Values estimated by a neural network for materials that may not exist (not simulated directly)

Formula & Method & Remark & Result \\
\hline
amorphous Si89Mg11 oxynitride with 6% N & ML-HSE & a learned potential made the glass & predicted energy gap including band tails 5.24 eV \\
amorphous Si74Al16Sr10 oxide & ML-HSE & a learned potential made the glass & predicted energy gap including band tails 5.69 eV \\
a-Te-Ga-Ge (40 at.% Ga and 10 at.% Ge, balance Te) & ML-HSE & a learned potential made the glass & predicted bandgap without tail states 1.73 eV \\
a-Ge0.59Y0.27Ti0.08Sc0.06O1.84 & ML-HSE & a learned potential made the glass & predicted energy gap including band tails 4.77 eV \\
amorphous aluminum silicon tantalum oxynitride (Si/(Al+Si+Ta) = 0.32, Ta/(Al+Si+Ta) = 0.23, N/(N+O) = 0.26) & ML-HSE & a learned potential made the glass & predicted energy gap including band tails 3.77 eV \\
amorphous Al70Si19Ta11 oxide & ML-r²SCAN & a learned potential made the glass & predicted energy gap including band tails 4.04 eV \\
a-Se0.57Si0.17Sb0.14As0.12 & ML-r2SCAN+D3 & a learned potential made the glass & predicted bandgap without tail states 1.89 eV \\
amorphous yttrium silicon aluminum magnesium oxynitride (Si/(Y+Si+Al+Mg) = 0.41, Al/(Y+Si+Al+Mg) = 0.15, Mg/(Y+Si+Al+Mg) = 0.03, N/(N+O) = 0.3) & ML-r²SCAN & a learned potential made the glass & predicted energy gap including band tails 3.47 eV \\
a-Te0.58Ge0.25Sb0.1Al0.07 & ML-r2SCAN+D3 & a learned potential made the glass & predicted bandgap without tail states 1.02 eV \\
a-Se0.58Si0.19S0.13As0.1 & ML-r2SCAN+D3 & a learned potential made the glass & predicted bandgap without tail states 2.10 eV \\
a-Sr0.53Ge0.44Al0.03O1.45 & ML-HSE & a learned potential made the glass & predicted energy gap including band tails 4.66 eV \\
a-Si0.68La0.25Mg0.07O1.81 & ML-r²SCAN & a learned potential made the glass & predicted energy gap including band tails 4.50 eV \\